Learned estimates of DFT results (not calculations).

single-layer MoSSe (Se side down)/antimony(0001) interface by ML-r2SCAN+rVV10 with HSE06 band edges (remark: this method failed a lab check) → n-SBH 0.51 eV
single-layer h-BN/molybdenum(110) interface by ML-r2SCAN+rVV10 with HSE06 band edges (remark: this method failed a lab check) → n-SBH 2.07 eV